## BrB (Cmcm), (112) slab
ML-r2SCAN+rVV10 results
surface energy: 0.1 J/m2

## CsTe₄O₃N₂H₄I (P1̄)
ML-hybrid DFT (HSE06) results
high-frequency dielectric constant: 4.7

## non-crystalline Ge₀.₇₃Al₀.₂₇O₁.₅₇N₀.₁₉
ML-DFT (r2SCAN) results
remark: a learned potential made the glass
formation energy E_f: -2.2 eV per atom

## 2L-CuCl
ML-r2SCAN+rVV10 results
remark: this method failed a lab check
work of separation: 0.29 J/m2

## TlCrCl₆ (C2/c)
ML-hybrid DFT (HSE06) results
predicted band gap Eg: 2.6 eV

## Mg₂SnHfN₄ (P6̄)
ML-DFT (r2SCAN) results
ε∞ (r2SCAN): 6.0

## Ru(101̄0)/single-layer Sb₂Te₃ junction
ML-r2SCAN+rVV10 results
unrelaxed work of separation W_sep: 3.5 J/m2

## non-crystalline HfO₂-Sc₂O₃-La₂O₃-Al₂O₃ (17.8 mol% Sc₂O₃, 8.6 mol% La₂O₃ and 5.3 mol% Al₂O₃, balance HfO₂)
ML-r2SCAN with HSE06's shift results
remark: a learned potential made the glass; this method failed a lab check
predicted Tauc bandgap Eg: 5.5 eV

## Na₂CdSiO₄ (I4̄2m)
ML-optB86b-vdW results
predicted band gap Eg: 2.2 eV

## Ba₉La₂Ti₂Ge₂B₆ (R3̄m)
ML-DFT (r2SCAN) results
formation energy: -0.3 eV per atom

## non-crystalline HfO₂-MgO-Nb₂O₅ (35.5 mol% MgO and 1.5 mol% Nb₂O₅, balance HfO₂)
ML-r2SCAN with HSE06's shift results
remark: a learned potential made the glass; this method failed a lab check
predicted Tauc bandgap Eg: 5.0 eV

## Co dissolved in Pd at 700 K
ML-DFT (r2SCAN) results
grain-boundary segregation free energy ΔG_seg: -0.2 eV

## Th₂Al₃S (P4mm)
ML-DFT (r2SCAN) results
formation energy: -0.9 eV per atom

## Ca₃GdRhO₆ (R3̄c)
ML-r2SCAN and HSE06 results
high-frequency dielectric constant: 4.2

## β-In₀.₂₅Ga₁.₇₅O₃/β-Al₁.₅In₀.₅O₃ heterojunction, strained to β-Al₁.₂₅In₀.₂₅Ga₀.₅O₃ (2̄01)
an ML model of a dielectric-dependent hybrid with spin–orbit coupling results
remark: this method failed a lab check
CBM of β-Al₁.₅In₀.₅O₃ relative to β-In₀.₂₅Ga₁.₇₅O₃: 1.0 eV

## amorphous Hf39Ta24Si20Ca17 oxide
ML-r2SCAN+rVV10 results
remark: a learned potential made the glass
ΔEf: -3.3 eV per atom

## NiSO2 (C2)
ML-r2SCAN+U+rVV10 results
effective mass of holes: 2.2 mₑ

## cubic InAs(110)/orthorhombic InOF(011) heterointerface
ML-r2SCAN+rVV10 with HSE06 band edges results
VBM of InAs relative to InOF: 2.9 eV

## amorphous Al37Zr36La14P13 oxide
ML-r2SCAN with HSE06's shift results
remark: a learned potential made the glass; this method failed a lab check
predicted Tauc bandgap Eg: 5.6 eV

## SnSe (Fm-3m), Se migration by the interstitial mechanism, path: the easiest
ML-r2SCAN on a learned potential's paths results
migration energy ΔEm: 0.3 eV

## Hf₂GeN₄ (Pmma)
ML-DFT (r2SCAN) results
ωp: 1.7 eV

## LaGaO₃ (R3̄c), (101̄1) slab, from the bulk band edges
ML-DFT (r2SCAN) results
valence band maximum below the vacuum level: 5.7 eV

## cubic K₂SiF₆(111) covered by hexagonal NdGa₂(101̄2)
ML-r2SCAN+rVV10 with HSE06 band edges results
remark: this method failed a lab check; 4f levels left out
n-type barrier height: 2.1 eV

## LuMgCrS₄ (P1̄)
ML-DFT (r2SCAN) results
effective mass of holes: 1.4 mₑ